compound  space group  system  method  migration barrier [eV]
SrTe2  I4/mcm  Sr migration by the interstitial mechanism, charge: 2, path: the easiest  ML-HSE06 on a learned potential's paths  0.19
barium orthotitanate  I4/mmm, #139  vacancy-mediated Ba self-diffusion, ion charge: 2, path: the easiest  ML-HSE06 on a learned potential's paths  1.97
InPaO4  I41/amd  O migration by the interstitial mechanism, path: the easiest  ML-r²SCAN on a learned potential's paths  1.23
Ti7GeO16  Pc  O migration by the interstitial mechanism, path: the easiest  ML-HSE06 on a learned potential's paths  1.02
Sc3GdO6  R-3  O migration by the interstitial mechanism, charge: -2, path: the easiest  ML-HSE06 on a learned potential's paths  1.11
CoZn7  P-1  Zn migration by the vacancy mechanism, path: the easiest  ML-r²SCAN on a learned potential's paths  0.33
Zn4BeS5  I-4m2  Zn migration by the interstitial mechanism, charge: 1, path: the easiest  ML-r²SCAN on a learned potential's paths  0.58
SAs₃  I4/mmm, #139  vacancy-mediated As self-diffusion, path: the easiest  ML-r²SCAN on a learned potential's paths  0.59
EuZr₃Zn₄GaPt₆  P1̄, #2  vacancy-mediated Ga self-diffusion, path: the easiest  ML-r²SCAN on a learned potential's paths  1.82
RuPdGa2  P4/mmm  Ru migration by the vacancy mechanism, path: the easiest  ML-r²SCAN on a learned potential's paths  2.72
barium zirconate  R3̄m, #166  vacancy-mediated Ba self-diffusion, ion charge: 2, path: the easiest  ML-HSE06 on a learned potential's paths  3.13
SrGa₂SnN₄  I4̄2m, #121  vacancy-mediated Sr self-diffusion, ion charge: 2, path: the easiest  ML-r²SCAN on a learned potential's paths  2.35
Mg₃ZnTe₄  P4̄3m, #215  vacancy-mediated Te self-diffusion, ion charge: -2, path: the easiest  ML-HSE06 on a learned potential's paths  1.38
CuBaS2  I-42d  Cu migration by the vacancy mechanism, charge: 1, path: the easiest  ML-r²SCAN on a learned potential's paths  0.79
Ba₃IrO₆  R3̄, #148  vacancy-mediated O self-diffusion, ion charge: -2, path: the easiest  ML-r²SCAN on a learned potential's paths  1.16
dimolybdenum carbide  P3̄1m, #162  migration of the Mo interstitial, path: the easiest  ML-r²SCAN on a learned potential's paths  0.81
KNa₂AgO₂  P6₃, #173  vacancy-mediated K self-diffusion, ion charge: 2, path: the easiest  ML-r²SCAN on a learned potential's paths  0.50
Rb₂CdSiS₄  Pc, #7  vacancy-mediated Rb self-diffusion, ion charge: 1, path: the easiest  ML-HSE06 on a learned potential's paths  0.39
AgAuSe  Cmme, #67  vacancy-mediated Se self-diffusion, path: the easiest  ML-r²SCAN+rVV10 on a learned potential's paths  0.90
In₂AsO₄I  R3, #146  vacancy-mediated O self-diffusion, ion charge: -2, path: the easiest  ML-r²SCAN on a learned potential's paths  0.55
lithium hexafluorohafnate  P3̄1m, #162  vacancy-mediated F self-diffusion, ion charge: 2, path: the easiest  ML-r²SCAN on a learned potential's paths  0.46
Pb₃AlAs₄  Pm3̄m, #221  vacancy-mediated As self-diffusion, ion charge: -2, path: the easiest  ML-r²SCAN+rVV10 on a learned potential's paths  0.90
AlTiTaN₄  Pmma, #51  vacancy-mediated N self-diffusion, path: the easiest  ML-r²SCAN on a learned potential's paths  1.54
Sc₃SbZn₂  P3̄m1, #164  migration of the Zn interstitial, path: the easiest  ML-r²SCAN on a learned potential's paths  0.34